Estimates for ideal, clean interfaces

Formula & Theory & Remark & Result \\
\hline
rhombohedral SrCN$_2$ (01-12) covered by tetragonal Pt$_3$Ge (101) & ML-predicted r2SCAN+rVV10 & this method failed a lab check: work of separation & interface separation energy 0.9 J m⁻² \\
orthorhombic SiS$_2$ (110) covered by cubic Pd (100) & ML-predicted r2SCAN+rVV10 & this method failed a lab check: work of separation & interface separation energy 0.99 J m⁻² \\
Ca (111) on top of ZrSi (210) (FeB structure) & ML-predicted r2SCAN+rVV10 & this method has passed no lab check, and failed one on pairs that react & work of interfacial separation per unit area 1.8 J m⁻² \\
tetragonal HgCdTe$_2$ (001) [zincblende (100)] covered by cubic Cu (100) & ML-predicted r2SCAN+rVV10 & this method failed a lab check: work of separation & interface separation energy 1.18 J m⁻² \\